formula, symmetry, theory, shear modulus [GPa]
Y₄In₄GaAg₃Au₄, F-43m, ML-r2SCAN, 27.1
Co11IrGa4, Cmm2, ML-r2SCAN, 75
InCr₂Se₄, Fd-3m, ML-r2SCAN, 18.5
Sm₂Ti₂O₅S₂, I4/mmm, ML-r2SCAN, 67
PdW₄O₁₂, Im-3m, ML-r²SCAN+U, 130
scheelite-type KReO₄, -, ML-r²SCAN+rVV10, 14.0
BaP₁₀O₆, Pnna, ML-r²SCAN+U, 14.8
In₃Se₄, C2/m, ML-r2SCAN, 18.2
Yb₃Ga₂As₂Te₂, R-3m, ML-r2SCAN, 34.8
SrPdZnSb2, P4/nmm, ML-r2SCAN, 20.5
YNiIr, Imma, ML-r2SCAN, 65
Pt₂Nb₃C₄O, R-3m, ML-PBEsol, 114
Gd₃Zn₃Cd₂In₃O₁₁, Cm, ML-r2SCAN, 31.8
Ac₅Bi₃, P6₃/mcm, ML-r2SCAN, 21.9
BeP₂, P2₁/c, ML-r2SCAN, 72
Cs₃YF₆, R-3m, ML-r2SCAN, 9.2
PaBiMo₁₂P₃Pd₃, P4/mcc, ML-r2SCAN, 80
BaAgScSe₃, Cmcm, ML-r2SCAN, 25.9
Ta₉Ti₃Mn₂V₄, C2, ML-PBEsol, 57
NiSbAsO6, P-31c, ML-r²SCAN+U, 84
Ca₃Sc₂Hg₃Po₆Se₇O₁₈, P-1, ML-r2SCAN, 22.8
V₃WRu₄, P4/mmm, ML-r2SCAN, 103
LaCuTe, P3m1, ML-r2SCAN, 28.6
ZrNbSe₄, P2/m, ML-r²SCAN+rVV10, 25.4